β-Al0.5In0.5GaO3–β-Al0.75In0.25GaO3 heterointerface, strained to β-Al0.5Ga1.5O3 (−201) / an ML model of a dielectric-dependent hybrid + spin-orbit coupling (remark: this method failed a lab check) / valence band lineup (β-Al0.5In0.5GaO3 measured from β-Al0.75In0.25GaO3): 0.38 eV
CaHfO3/BaHf0.75Ti0.25O3 on PrScO3(001) / an ML model of a dielectric-dependent hybrid + spin-orbit coupling (remark: this method failed a lab check) / valence band lineup (CaHfO3 measured from BaHf0.75Ti0.25O3): -0.17 eV
β-In0.5Ga1.5O3–β-Al1.5Ga0.5O3 heterointerface, strained to β-Al0.75In0.25GaO3 (010) / an ML model of a dielectric-dependent hybrid + spin-orbit coupling (remark: this method failed a lab check) / valence band lineup (β-In0.5Ga1.5O3 measured from β-Al1.5Ga0.5O3): 0.20 eV
β-Ga2O3–β-Al1.25Ga0.75O3 heterointerface, strained to β-Ga2O3 (−201) / an ML model of a dielectric-dependent hybrid + spin-orbit coupling (remark: this method failed a lab check) / valence band lineup (β-Ga2O3 measured from β-Al1.25Ga0.75O3): 0.27 eV
YScO3–CaHfO3 heterointerface, strained to K0.5Ag0.5NbO3 (001) / an ML model of a dielectric-dependent hybrid + spin-orbit coupling (remark: this method failed a lab check) / valence band lineup (YScO3 measured from CaHfO3): 0.54 eV
SrHf0.5Sn0.5O3–YSc0.5Lu0.5O3 heterointerface, strained to NdScO3 (001) / an ML model of a dielectric-dependent hybrid + spin-orbit coupling (remark: this method failed a lab check) / valence band lineup (SrHf0.5Sn0.5O3 measured from YSc0.5Lu0.5O3): -1.00 eV
β-Al0.5In0.5GaO3/β-Al0.75Ga1.25O3 on β-Al0.5In0.5GaO3(001) / an ML model of a dielectric-dependent hybrid + spin-orbit coupling (remark: this method failed a lab check) / valence band lineup (β-Al0.5In0.5GaO3 measured from β-Al0.75Ga1.25O3): 0.19 eV
SrZrO3/CaHfO3 on SrHf0.25Ti0.75O3(001) / an ML model of a dielectric-dependent hybrid + spin-orbit coupling (remark: this method failed a lab check) / valence band lineup (SrZrO3 measured from CaHfO3): -0.09 eV
β-Al1.5In0.5O3–β-Al0.75In0.5Ga0.75O3 heterointerface, strained to β-Al0.5Ga1.5O3 (001) / an ML model of a dielectric-dependent hybrid + spin-orbit coupling (remark: this method failed a lab check) / valence band lineup (β-Al1.5In0.5O3 measured from β-Al0.75In0.5Ga0.75O3): -0.37 eV
β-Al0.25In0.5Ga1.25O3–β-In0.25Ga1.75O3 heterointerface, strained to β-Al0.75In0.25GaO3 (010) / an ML model of a dielectric-dependent hybrid + spin-orbit coupling (remark: this method failed a lab check) / valence band lineup (β-Al0.25In0.5Ga1.25O3 measured from β-In0.25Ga1.75O3): 0.18 eV
SrHfO3–LaScO3 heterointerface, strained to LaInO3 (001) / an ML model of a dielectric-dependent hybrid + spin-orbit coupling (remark: this method failed a lab check) / valence band lineup (SrHfO3 measured from LaScO3): -0.53 eV
KTa0.5Nb0.5O3–CaZr0.75Ti0.25O3 heterointerface, strained to LSAT (001) / an ML model of a dielectric-dependent hybrid + spin-orbit coupling (remark: this method failed a lab check) / valence band lineup (KTa0.5Nb0.5O3 measured from CaZr0.75Ti0.25O3): 0.11 eV
β-Al1.5In0.25Ga0.25O3–β-Al0.75In0.5Ga0.75O3 heterointerface, strained to β-Al0.25Ga1.75O3 (001) / an ML model of a dielectric-dependent hybrid + spin-orbit coupling (remark: this method failed a lab check) / valence band lineup (β-Al1.5In0.25Ga0.25O3 measured from β-Al0.75In0.5Ga0.75O3): -0.43 eV
β-Al0.75Ga1.25O3–β-Al0.75In0.5Ga0.75O3 heterointerface, strained to β-Al0.5Ga1.5O3 (010) / an ML model of a dielectric-dependent hybrid + spin-orbit coupling (remark: this method failed a lab check) / valence band lineup (β-Al0.75Ga1.25O3 measured from β-Al0.75In0.5Ga0.75O3): -0.07 eV
Sr0.5Pb0.5SnO3–CaTiO3 heterointerface, strained to BiTmTe3 (001) / an ML model of a dielectric-dependent hybrid + spin-orbit coupling (remark: this method failed a lab check) / valence band lineup (Sr0.5Pb0.5SnO3 measured from CaTiO3): 0.27 eV
LaAl0.75Lu0.25O3–SrZr0.25Hf0.75O3 heterointerface, strained to KTaO3 (001) / an ML model of a dielectric-dependent hybrid + spin-orbit coupling (remark: this method failed a lab check) / valence band lineup (LaAl0.75Lu0.25O3 measured from SrZr0.25Hf0.75O3): 0.69 eV
AgTa0.25Nb0.75O3–Sr0.5Pb0.5HfO3 heterointerface, strained to La0.5Y0.5Al0.5Sc0.5O3 (001) / an ML model of a dielectric-dependent hybrid + spin-orbit coupling (remark: this method failed a lab check) / valence band lineup (AgTa0.25Nb0.75O3 measured from Sr0.5Pb0.5HfO3): -0.16 eV
β-Al0.75Ga1.25O3/β-Al1.25Ga0.75O3 on β-AlIn0.25Ga0.75O3(010) / an ML model of a dielectric-dependent hybrid + spin-orbit coupling (remark: this method failed a lab check) / valence band lineup (β-Al0.75Ga1.25O3 measured from β-Al1.25Ga0.75O3): 0.09 eV
Sr0.5Ca0.5SnO3/BaSnO3 on Ca0.5Pb0.5SnO3(001) / an ML model of a dielectric-dependent hybrid + spin-orbit coupling (remark: this method failed a lab check) / valence band lineup (Sr0.5Ca0.5SnO3 measured from BaSnO3): -0.07 eV
La0.5Y0.5Al0.5Ga0.5O3–SrHfO3 heterointerface, strained to SrHf0.25Ti0.75O3 (001) / an ML model of a dielectric-dependent hybrid + spin-orbit coupling (remark: this method failed a lab check) / valence band lineup (La0.5Y0.5Al0.5Ga0.5O3 measured from SrHfO3): 0.31 eV
PbTiO3–Y0.5Bi0.5Al0.25Lu0.75O3 heterointerface, strained to SrTiO3 (001) / an ML model of a dielectric-dependent hybrid + spin-orbit coupling (remark: this method failed a lab check) / valence band lineup (PbTiO3 measured from Y0.5Bi0.5Al0.25Lu0.75O3): -0.08 eV
β-Al0.5Ga1.5O3/β-Al1.5In0.5O3 on β-AlGaO3(−201) / an ML model of a dielectric-dependent hybrid + spin-orbit coupling (remark: this method failed a lab check) / valence band lineup (β-Al0.5Ga1.5O3 measured from β-Al1.5In0.5O3): -0.06 eV
NaTaO3–Ba0.5Pb0.5TiO3 heterointerface, strained to SrTiO3 (001) / an ML model of a dielectric-dependent hybrid + spin-orbit coupling (remark: this method failed a lab check) / valence band lineup (NaTaO3 measured from Ba0.5Pb0.5TiO3): -1.36 eV
Y0.5Bi0.5ScO3–LaScO3 heterointerface, strained to PbSnO3 (001) / an ML model of a dielectric-dependent hybrid + spin-orbit coupling (remark: this method failed a lab check) / valence band lineup (Y0.5Bi0.5ScO3 measured from LaScO3): 0.80 eV